Task: estimate the ML-r2SCAN result for ordered Ba0.5Ca0.5La3 (space group C2/m, no. 12).
Answer: daylight transmittance of a 10 nm film 25.8 %